Rough figures, taken from calculations and perturbed at random.

Evaluating the work of separation W_sep for AlF3(01-12)/ferroelectric orthorhombic HfO2(100) with approximate r²SCAN+rVV10 gives about 1.60 J m-2.
Based on approximate r²SCAN+rVV10, the work of separation W_sep for PdGa(100)/K2S3(100) (remark: this method failed a lab check: work of separation) is estimated at 0.6 J m-2.
Estimated work of separation W_sep for GdNbO4(110)/CdTe(110) (approximate r²SCAN+rVV10): 0.61 J m-2.
For HfO2(210) (polar orthorhombic hafnia structure) with a Cd(0001) overlayer (remark: this method failed a lab check: a work of adhesion's change between two substrates), the work of separation W_sep expected from approximate r²SCAN+rVV10 is 0.33 J m-2.
